crystal & symmetry & system & method & remark & result \\
\hline
Ge$_{0.25}$Si$_{0.75}$/GaP$_{0.125}$As$_{0.875}$, strained to GaAs (001) & - & - & ML-HSE06 with spin–orbit coupling & this method failed a lab check & barrier height for electrons going from Si$_{0.75}$Ge$_{0.25}$ to GaAs$_{0.875}$P$_{0.125}$ 0.52 eV \\
La$_{6}$NiSc & P4/mmm & - & ML-r2SCAN & - & elastic shear modulus 15.8 GPa \\
HgGeS$_{2}$ & R-3m & - & ML-HSE06 & - & predicted E$_{gap}$ 0.10 eV \\
β-AlGa$_{0.75}$In$_{0.25}$O$_{3}$/β-Al$_{0.25}$In$_{0.5}$Ga$_{1.25}$O$_{3}$, strained to β-In$_{0.25}$Ga$_{1.75}$O$_{3}$ (001) & - & - & an ML model of a dielectric-dependent hybrid with spin–orbit coupling & this method failed a lab check & barrier height for electrons going from β-AlIn$_{0.25}$Ga$_{0.75}$O$_{3}$ to β-Al$_{0.25}$In$_{0.5}$Ga$_{1.25}$O$_{3}$ -0.65 eV \\
ZnGeSb$_{2}$ & P-4m2 & - & ML-r2SCAN & - & elastic shear modulus 29.6 GPa \\
CsCrSeS & R3m & - & ML-HSE06 & - & predicted E$_{gap}$ 1.92 eV \\
amorphous La47Si30Al23 oxynitride with 37% N & - & - & ML-HSE06 & a learned potential made the glass & predicted band gap (tail states included) 3.83 eV \\
monolayer PbI$_{2}$ on a PtTe electrode & - & - & ML-r2SCAN+rVV10 with HSE06 band edges & this method failed a lab check & n-SBH 0.56 eV \\
W$_{2}$B on a GaN(0001) substrate & - & - & ML-r2SCAN with HSE06 band edges & this method failed a lab check & n-SBH 0.70 eV \\
monolayer Bi$_{2}$Te$_{3}$ on an Ag(100) electrode & - & - & ML-r2SCAN+rVV10 with HSE06 band edges & this method failed a lab check & n-SBH -0.81 eV \\
UAsTe & I4/mmm & - & ML-r2SCAN & - & bulk elastic modulus 69 GPa \\
PbO & Pbcm & La-on-Pb substitution (La$_{\mathrm{Pb}}$) & ML-HSE06 & further charges may be stable & donor level (0/1+) above E$_{v}$ 3.03 eV \\
Na$_{4}$Bi$_{3}$TaO$_{12}$ & R-3 & - & ML-r2SCAN & - & CBM effective mass 0.54 mₑ \\
amorphous SiO$_{2}$/HfO$_{2}$ with a mixed-oxide dipole layer (75% Na, 25% Al) & - & - & ML-r2SCAN & a learned potential made the glass; this method failed a lab check; the HfO2 is largely crystalline & threshold voltage shift -1.206 V \\
Ca$_{2}$P$_{2}$S$_{6}$ & P2$_{1}$/c & Br-on-S substitution (Br$_{\mathrm{S}}$), optimal growth conditions for forming the defect & ML-r2SCAN with HSE06 band edges & further charges may be stable & midgap formation energy 1.61 eV \\
Sn-ended CaSnO$_{3}$(010)/Pb(001) interface & - & - & ML-r2SCAN+rVV10 with HSE06 band edges & - & n-SBH 1.17 eV \\
MgSiN$_{2}$(100)/Al(001) interface & - & - & ML-r2SCAN+rVV10 with HSE06 band edges & - & n-SBH 2.67 eV \\
a-TiBON (33 at.% Ti, 6.3 at.% B, 31.6 at.% O and 29.2 at.% N) & - & - & ML-r2SCAN+rVV10 & a learned potential made the glass & density 3.94 g/cc \\
Sc$_{5}$Cr$_{2}$Zr$_{4}$Sn$_{2}$Sb$_{3}$(100) surface & I-4m2 & - & ML-r2SCAN & - & vacuum work function 3.72 eV \\
Ba$_{4}$Cu$_{4}$Sn$_{19}$ & I-43m & neutral Cu vacancy (V$_{\mathrm{Cu}}$), Cu-rich conditions & ML-r2SCAN & - & ΔE$_{f}$ 0.32 eV \\
amorphous strontium silicon scandium oxide (Si/(Sr+Si+Sc) = 0.32, Sc/(Sr+Si+Sc) = 0.04) & - & - & ML-HSE06 & a learned potential made the glass & predicted band gap (tail states included) 4.85 eV \\
amorphous Sb23Ge29Te39S9 & - & - & ML-r2SCAN+rVV10 & a learned potential made the glass & energy of formation ΔE$_{f}$ 0.03 eV/atom \\
amorphous silicon magnesium titanium oxide (Mg/(Si+Mg+Ti) = 0.19, Ti/(Si+Mg+Ti) = 0.14) & - & - & ML-r2SCAN & a learned potential made the glass & predicted band gap (tail states included) 3.15 eV \\
AgNi$_{2}$N$_{4}$F$_{5}$ & I4/mmm & - & ML-r2SCAN+rVV10 & without LO-TO splitting & top zone-centre optical mode 2620 cm^-1 \\